Hf₀.₆₇Zn₀.₂₉Si₀.₀₄O₁.₇₁ glass | ML-r2SCAN+rVV10 (remark: a learned potential made the glass) | density (d) 8.41 g/cm3
Zr₀.₆₇Al₀.₂₂Hf₀.₁₁O₁.₈₉ glass | ML-r2SCAN+rVV10 (remark: a learned potential made the glass) | density (d) 5.59 g/cm3